Estimates for ideal, clean interfaces

| Compound | Functional | Remark | Work of separation W_sep [J m⁻²] |
|---|---|---|---|
| P6222 TaGe2(10-10) on Fm-3m CoSi2(111) | ML-r2SCAN+rVV10 | - | 2.8 |
| YRh₂(100)/Sc₄C₃(110) stack | ML-r2SCAN+rVV10 | this method failed a lab check: work of separation | 2.9 |
| Fd-3m LaRu2(111) on Im-3m Ta(110) | ML-r2SCAN+rVV10 | - | 3.1 |
| CuAu₃(110)/FeP₂(001) stack | ML-r2SCAN+rVV10 | this method failed a lab check: work of separation | 2.4 |
| Fm-3m ZrO2(111) on R-3m RbDyO2(0001) | ML-r2SCAN+rVV10 | - | 0.3 |
| TiW(110) [bcc (110)]/Pd₃B(001) stack | ML-r2SCAN+rVV10 | - | 4.4 |
| R-3c InF3(01-12) on C2/m Ga2O3(100) | ML-r2SCAN+rVV10 | - | 0.6 |
| TaGe₂(0001)/MoSi₂(101) stack | ML-r2SCAN+rVV10 | - | 3 |
| MgCu₂(111)/InAs(111)A stack | ML-r2SCAN+rVV10 | this method failed a lab check: work of separation | 1.7 |
| Ir₂P(111)/TiGe₂(111) stack | ML-r2SCAN+rVV10 | - | 3 |
| P63/mcm Y5Ge3(0001) on R-3m KLaS2(0001) | ML-r2SCAN+rVV10 | this method failed a lab check: work of separation | 0.9 |
| PrCd(100)/SrMoO₄(001) stack | ML-r2SCAN+rVV10 | this method failed a lab check: work of separation | 2.3 |
| Sm(0001)/Ni₂Ge(100) stack | ML-r2SCAN+rVV10 | - | 3.2 |
| Ir(111) on TaN-ended TaN(10−11) (tungsten carbide structure) | ML-r2SCAN+rVV10 | this method has passed no lab check, and failed one on pairs that react | 3.8 |
| rock-salt NbN(100)/LaCuOS(001) stack | ML-r2SCAN+rVV10 | this method failed a lab check: work of separation | 1.3 |
| HoRh(110)/MgAu(110) stack | ML-r2SCAN+rVV10 | - | 2.5 |